{"compound": "orthorhombic intermetallic CaY6Co2Cu14", "space_group": "P2_12_12, No. 18", "system": "(102)-oriented surface", "method": "ML-r²SCAN", "surface energy σ [J/m2]": 1.33}
{"compound": "Mg3Pd4In", "space_group": "I4/mmm", "system": "(001) surface", "method": "ML-r²SCAN", "surface energy σ [J/m2]": 1.37}
{"compound": "tetragonal ZnSnSb2 (zinc tin antimonide)", "space_group": "I-42d, No. 122", "system": "(001)-oriented surface", "method": "ML-r2SCAN+rVV10", "surface energy σ [J/m2]": 0.70}
{"compound": "orthorhombic Ba(OH)2", "space_group": "Pnma, No. 62", "system": "(201)-oriented surface", "method": "ML-r2SCAN+rVV10", "surface energy σ [J/m2]": 0.53}
{"compound": "monoclinic BaHgF4 (barium mercury fluoride)", "space_group": "C2/c, No. 15", "system": "(001)-oriented surface", "method": "ML-r2SCAN+rVV10", "surface energy σ [J/m2]": 0.52}
{"compound": "orthorhombic Tl2HfO3 (thallium hafnium oxide)", "space_group": "Pnma, No. 62", "system": "(100)-oriented surface", "method": "ML-r2SCAN+rVV10", "surface energy σ [J/m2]": 0.33}
{"compound": "orthorhombic Mo2Ir3B5 (molybdenum iridium boride)", "space_group": "Imm2, No. 44", "system": "(001)-oriented surface", "method": "ML-r²SCAN", "surface energy σ [J/m2]": 2.63}
{"compound": "orthorhombic intermetallic Yb2Pd5Cu5", "space_group": "Pmmm, No. 47", "system": "(013)-oriented surface", "method": "ML-r²SCAN", "surface energy σ [J/m2]": 1.49}
{"compound": "orthorhombic RbTiCdAs2 (rubidium titanium cadmium arsenide)", "space_group": "Cmmm, No. 65", "system": "(130)-oriented surface", "method": "ML-r2SCAN+rVV10", "surface energy σ [J/m2]": 0.48}
{"compound": "rhombohedral FrNiF3 (francium nickel fluoride)", "space_group": "R-3m, No. 166", "system": "(01-12)-oriented surface", "method": "ML-r2SCAN+U", "surface energy σ [J/m2]": 0.34}
{"compound": "cubic intermetallic Co7Pt", "space_group": "Fm-3m, No. 225", "system": "(111)-oriented surface", "method": "ML-r²SCAN", "surface energy σ [J/m2]": 2.13}
{"compound": "triclinic C7H10AgN3O3", "space_group": "P-1, No. 2", "system": "(001)-oriented surface", "method": "ML-r²SCAN", "surface energy σ [J/m2]": 0.13}